ML estimates:

ML-r2SCAN+rVV10 gives a film of Ni(001) on CdF2(110) (remark: this method failed a lab check) an interfacial work of adhesion (bounded above by 2γ of the metal) of 1.42 J/m2.
ML-r2SCAN+rVV10 gives a film of NiAl(110) on B-terminated ReB2(0001) (remark: this method failed a lab check) an interfacial work of adhesion (bounded above by 2γ of the metal) of 2.67 J/m2.
ML-r2SCAN+rVV10 predicts that a film of TiN(001) on LaPO4(010) (remark: this method failed a lab check) has an interfacial work of adhesion (bounded above by 2γ of the metal) of 0.66 J/m2.
ML-r2SCAN+rVV10 gives a film of W(110) on rutile-type GeO2(110) (remark: this method failed a lab check) an interfacial work of adhesion (bounded above by 2γ of the metal) of 2.11 J/m2.
ML-r2SCAN+rVV10 predicts that Au(001) on AlF3(11−20) (rhombohedral trifluoride structure) (remark: this method failed a lab check) has an interfacial work of adhesion (bounded above by 2γ of the metal) of 0.261 J/m2.
ML-r2SCAN+rVV10 gives a film of Ta(110) on W2C(101) (remark: this method failed a lab check) an interfacial work of adhesion (bounded above by 2γ of the metal) of 5.2 J/m2.
ML-r2SCAN+rVV10 predicts that a film of Al(111) on TiN(110) (remark: this method failed a lab check) has an interfacial work of adhesion (bounded above by 2γ of the metal) of 2.02 J/m2.
ML-r2SCAN+rVV10 predicts that a film of Ag(001) on Si-terminated Ti3SiC2(0001) (remark: this method failed a lab check) has an interfacial work of adhesion (bounded above by 2γ of the metal) of 2.30 J/m2.
ML-r2SCAN+rVV10 predicts that a film of Cr(110) on Mo2N(100) (remark: this method failed a lab check) has an interfacial work of adhesion (bounded above by 2γ of the metal) of 3.78 J/m2.
ML-r2SCAN+rVV10 predicts that a film of Co(0001) on quartz-type SiO2(0001) (remark: this method failed a lab check) has an interfacial work of adhesion (bounded above by 2γ of the metal) of 0.313 J/m2.
ML-r2SCAN+rVV10 predicts that Ga(010) on HfO2(111) (baddeleyite structure) (remark: this method failed a lab check) has an interfacial work of adhesion (bounded above by 2γ of the metal) of 0.81 J/m2.
ML-r2SCAN+rVV10 predicts that a film of Cu3Au(111) on α-cristobalite-type SiO2(101) (remark: this method failed a lab check) has an interfacial work of adhesion (bounded above by 2γ of the metal) of 0.325 J/m2.
ML-r2SCAN+rVV10 gives a film of RuAl(110) on BeAl2O4(101) (remark: this method failed a lab check) an interfacial work of adhesion (bounded above by 2γ of the metal) of 1.48 J/m2.
ML-r2SCAN+rVV10 gives a film of Ca(111) on AlF3(11−20) (remark: this method failed a lab check) an interfacial work of adhesion (bounded above by 2γ of the metal) of 0.80 J/m2.
ML-r2SCAN+rVV10 gives a film of Cu3Au(111) on ZnF2(100) (remark: this method failed a lab check) an interfacial work of adhesion (bounded above by 2γ of the metal) of 0.55 J/m2.
ML-r2SCAN+rVV10 predicts that a film of Zn(0001) on YAlO3(001) (remark: this method failed a lab check) has an interfacial work of adhesion (bounded above by 2γ of the metal) of 0.81 J/m2.
ML-r2SCAN+rVV10 predicts that a film of W(110) on BaO(110) (remark: this method failed a lab check) has an interfacial work of adhesion (bounded above by 2γ of the metal) of 1.78 J/m2.
ML-r2SCAN+rVV10 predicts that a film of Pt(111) on B-terminated ZrB2(0001) (remark: this method failed a lab check) has an interfacial work of adhesion (bounded above by 2γ of the metal) of 4.21 J/m2.
ML-r2SCAN+rVV10 predicts that a film of Ni(111) on NbO(110) (remark: this method failed a lab check) has an interfacial work of adhesion (bounded above by 2γ of the metal) of 3.29 J/m2.
ML-r2SCAN+rVV10 predicts that a film of Ag(001) on YF3(010) (remark: this method failed a lab check) has an interfacial work of adhesion (bounded above by 2γ of the metal) of 0.385 J/m2.
ML-r2SCAN+rVV10 predicts that Ag(111) on Ti-ended TiB2(0001) (aluminium diboride structure) (remark: this method failed a lab check) has an interfacial work of adhesion (bounded above by 2γ of the metal) of 2.47 J/m2.
ML-r2SCAN+rVV10 predicts that Cu(111) on LaPO4(010) (monazite structure) (remark: this method failed a lab check) has an interfacial work of adhesion (bounded above by 2γ of the metal) of 0.60 J/m2.
ML-r2SCAN+rVV10 predicts that Pd(001) on NbC(110) (rock salt structure) (remark: this method failed a lab check) has an interfacial work of adhesion (bounded above by 2γ of the metal) of 4.31 J/m2.
ML-r2SCAN+rVV10 predicts that Al3Sc(111) on Ca-ended CaTiO3(010) (orthorhombic perovskite structure) (remark: this method failed a lab check) has an interfacial work of adhesion (bounded above by 2γ of the metal) of 1.15 J/m2.